# Output of a DFT surrogate for possibly hypothetical materials (not first-principles results)

When GaAs(001) with a MoB overlayer is calculated with ML-r2SCAN with HSE06 band edges (remark: this method failed a lab check), the n-type barrier height is 0.7 eV. We ran ML-r2SCAN+rVV10 on tetragonal InMg$_5$Sb (P4/mmm) and found that its bulk modulus B$_0$ is 44 GPa. We ran ML-r²SCAN on orthorhombic La$_2$Mg$_4$NiPt (Amm2) and found that its intraband plasma frequency is 3.0 eV. When amorphous yttrium titanium tungsten oxide (Ti/(Y+Ti+W) = 0.38, W/(Y+Ti+W) = 0.23) is calculated with ML-r²SCAN (remark: a learned potential made the glass), the ΔE$_{form}$ is -3.0 eV/atom. When a-Te-Ge (24 at.% Ge, balance Te) is calculated with ML-HSE06 (remark: a learned potential made the glass), the predicted band gap excluding tail states is 1.2 eV. We ran ML-r2SCAN+D4 on the (010) face of monoclinic AsBiO$_2$S (P2$_1$/c) and found that its VBM depth below vacuum is 5.7 eV. When rhombohedral HSSeTa (R3m) is calculated with ML-HSE06, the predicted electronic band gap is 2.3 eV. When monoclinic AsH$_2$LiS$_2$ (C2/m) is calculated with ML-r2SCAN+D4, the shear modulus G is 6 GPa. We ran ML-r2SCAN+rVV10 with HSE06 band edges on TiO$_2$(101) [I4$_1$/amd] with a rhombohedral B$_6$O(01$\bar{1}$2) overlayer and found that its valence band offset (film relative to the substrate) is 2.4 eV. We ran ML-r²SCAN on amorphous aluminum tantalum germanium oxide (Ta/(Al+Ta+Ge) = 0.27, Ge/(Al+Ta+Ge) = 0.18) (remark: a learned potential made the glass) and found that its ΔE$_{form}$ is -2.9 eV/atom. We ran ML-r2SCAN+rVV10 with HSE06 band edges on $\mathrm{Te_{Cd}}$ in orthorhombic Cd$_3$Te$_4$Zn (Amm2) (remark: further charges may be stable) and found that its donor level (+/0) above E$_v$ is 0.4 eV. We ran ML-r²SCAN on tetragonal GaMgPd$_{14}$ (P4/mmm) and found that its intraband plasma frequency is 4.5 eV.